Surrogate-model predictions

When Ti₃SiC₂ (0001) (P6₃/mmc)/TiIr₃ (110) (Pm3̄m) is calculated with ML-r2SCAN+rVV10, the work of separation per unit area is 5.9 J/m².

When Cu (111) (Fm3̄m)/BaAu₂P₄ (001) (Fddd) is calculated with ML-r2SCAN+rVV10 (remark: this method failed a lab check: work of separation), the work of separation per unit area is 2.14 J/m².

When a film of Pt (001) on SnO₂ (110) is calculated with ML-r2SCAN+rVV10 (remark: this method failed a lab check: a work of adhesion's change between two substrates), the interface separation energy is 1.73 J/m².

We ran ML-r2SCAN+rVV10 on InNbO₄ (110) (P2/c)/K₃AuO (110) (Pm3̄m) and found that its work of separation per unit area is 0.91 J/m².

When PtTe (0001) (R3̄m)/W₂C (010) (Pbcn) is calculated with ML-r2SCAN+rVV10, the work of separation per unit area is 2.21 J/m².

When CoB (001) (Pnma)/4H SiC (0001)A is calculated with ML-r2SCAN+rVV10 (remark: this method failed a lab check: work of separation), the work of separation per unit area is 4.89 J/m².

When TiSi₂ (010) (Fddd)/Cr₂AlC (0001) (P6₃/mmc) is calculated with ML-r2SCAN+rVV10, the work of separation per unit area is 4.64 J/m².

We ran ML-r2SCAN+rVV10 on TiSe (101̄0) (P6₃/mmc)/Pr₂O₂Te (101) (I4/mmm) (remark: this method failed a lab check: work of separation) and found that its work of separation per unit area is 0.46 J/m².